Machine-learning estimates, not calculations

formula; space group; case; theory; migration barrier [eV]
wurtzite zinc monoxide; -; Ru diffusing interstitially, net charge +4; ML-r2SCAN; 1.42
diamond-cubic elemental silicon; -; Re diffusing interstitially, singly positive; surrogate r2SCAN; 1.27
InP; F-43m; Zr migration by the interstitial mechanism, zinc-blende, charge 0; ML-predicted r2SCAN; 1.33
HfO2; Pca21; Br migration by the vacancy mechanism, polar orthorhombic, on O's site, paired with a vacancy of O, charge -1; estimated HSE06; 3.19
3C-carborundum; -; Zr diffusing interstitially, net charge 0; ML-estimated HSE06; 1.77
zinc-blende gallium(III) antimonide; -; Zr diffusing interstitially, doubly positive; surrogate r2SCAN; 1.46
C; Fd-3m; Ag migration by the interstitial mechanism, diamond-cubic, charge +2; estimated HSE06; 2.08
zinc-blende ZnSe; -; As diffusing interstitially, triply positive; ML-HSE06; 1.09
β-trisilicon tetranitride; -; diffusion of the I_N-V_N complex, singly negative; ML-estimated r2SCAN; 4.93
orthorhombic disilicon dinitride oxide; -; Mo diffusing interstitially, singly positive; estimated HSE06; 0.54
SiGe; F-43m; Ba migration by the interstitial mechanism, ordered zinc-blende, charge +2; estimated HSE06; 1.54
bixbyite diindium trioxide; -; Nb diffusing interstitially, triply positive; estimated HSE06; 1.81
Al2O3; R-3c; Ni migration by the interstitial mechanism, corundum, charge +3; ML-r2SCAN; 3.4
zinc-blende gallium monoarsenide; -; Sr diffusing interstitially, doubly positive; ML-estimated r2SCAN; 1.46
diamond-cubic germanium; -; F diffusing interstitially, singly positive; ML-estimated r2SCAN; 1.15
rutile germanium(IV) oxide; -; Pd diffusing interstitially, doubly positive; ML-HSE06; 1.05
hexagonal lanthanum sesquioxide; -; Co diffusing interstitially, triply positive; estimated r2SCAN; 1.44
tetragonal zirconium(IV) oxide; -; Al diffusing interstitially, singly positive; estimated r2SCAN; 1.74
rutile tin(IV) oxide; -; W diffusing interstitially, net charge +4; ML-r2SCAN; 1.52
CoSi2; Fm-3m; Sb migration by the vacancy mechanism, fluorite-type, on Co's site, paired with a vacancy of Co; surrogate r2SCAN; 2.91
rock-salt magnesium monoxide; -; Fe diffusing interstitially, singly positive; ML-r2SCAN; 0.41
WC-type tantalum(III) nitride; -; diffusion of the Ru_N-V_N complex; surrogate r2SCAN; 4.91
bulk 2H-tungsten(IV) sulfide; -; Br diffusing interstitially, singly positive; ML-predicted r2SCAN; 0.73
rock-salt zirconium(III) nitride; -; diffusion of the Re_Zr-V_Zr complex; ML-predicted r2SCAN; 4.06